- orthorhombic Ag₇Ni₂GaSn₂ (Cmmm, #65): ML-r2SCAN smallest principal Drude plasma energy ħω_p 5.0 eV
- monoclinic CsLiSn₂O₅ (P2₁, #4): ML-r²SCAN with spin–orbit coupling spin splitting of the conduction band 0 meV
- orthorhombic Y₆Mg₂In₃Cu₃S₁₇ (Cmc2₁, #36): ML-r2SCAN effective hole mass along the crystallographic c axis 3 m_0
- rhombohedral MoS₂(0001)/cubic PbSe(100) junction: ML-r²SCAN+rVV10 with HSE06 band edges conduction band offset (MoS₂ relative to PbSe) 0.1 eV
- cubic K₄Au₂CuP (F4̄3m, #216): ML-r²SCAN with spin–orbit coupling valence-band spin splitting 0.3 meV
- hexagonal DyFe₄B (P6/mmm, #191): ML-r2SCAN modulus of hydrostatic compression 150 GPa
- orthorhombic TiAu₃P₃ (Pbam, #55): ML-r²SCAN+rVV10 V/N 18 Å3/atom
- monoclinic Zr₆CTe₂ (C2/m, #12): ML-r2SCAN lowest plasmon frequency 18 eV